SrHf2O5 (Fm-3m), (100) surface
functional: an ML model of the study of adsorption in HSE06 (starting from r²SCAN's structures)
adsorption energy of H2O by HSE06: -0.91 eV

Ba4SrFeOs2O12 (P4)
functional: ML-r²SCAN+U
predicted band gap: 0.18 eV